Estimated by a model fitted to DFT

## monoclinic HfO2, Hf_i interstitial paired with a lithium atom at an interstitial site
ML-predicted HSE06 results
remark: shallow levels aren't counted
+1/0 level relative to the VBM: 4.91 eV

## ZrO2 (space group P21/c), migration of interstitial B, monoclinic, charge -1
ML-estimated HSE06 results
kinetic barrier to long-range diffusion: 1.64 eV

## beta-Ga2O3, Ag_Ga-F_O complex
ML-predicted HSE06 results
remark: shallow levels aren't counted
ε(+1/0) referenced to the valence band edge: 1.01 eV

## ZrSiO4 (space group I41/amd), +2 state of the interstitial Sn atom, zircon-type
ML-r2SCAN results
diffusion barrier: 0.73 eV

## 4H-SiC (space group P63mc), Br on C's site next to S on C's site
estimated HSE06 results
binding energy at E_F = the valence band's top: -2.33 eV

## α-Al2O3 (space group R-3c), W on Al's site next to interstitial vanadium (V, which isn't a vacancy)
ML-HSE results
binding energy Eb (energy cost of separating the pair) for (W_Al-vanadiumᵢ)′ formed from W_Al′ + vanadiumᵢ×: 2.33 eV

## 2H-MoS2 (space group P63/mmc), Si_S-V_S pair
surrogate HSE06 results
binding energy (positive if they attract) (Si_S(-1) + v_S(0) → Si_S–v_S(-1)): 0.78 eV

## zinc-blende GaAs (space group F-43m), Cu on Ga's site next to Mg on Ga's site
ML-estimated HSE06 results
remark: shallow levels aren't counted
position of the 0/-1 level above the VBM: 0.09 eV

## B4 ZnO, Mo on Zn's site next to N on O's site
surrogate HSE06 results
binding energy (attraction positive) for Mo_Zn(+2) + N_O(0) → Mo_Zn–N_O(+2): 1.69 eV

## bulk 2H-WS2, Cd_W substitutional defect next to the La-on-W substitution
ML-HSE06 results
binding energy with pair and constituents neutral: 1.29 eV

## rutile SnO2, interstitial Pd atom in charge state +4
ML-estimated r2SCAN results
migration enthalpy: 1.67 eV

## HfZrO4 (space group Pc), Si on Zr's site next to interstitial Co, an ordered alloy
ML-estimated HSE06 results
remark: shallow levels aren't counted
distance of the +3/+2 level below the conduction band: 3.86 eV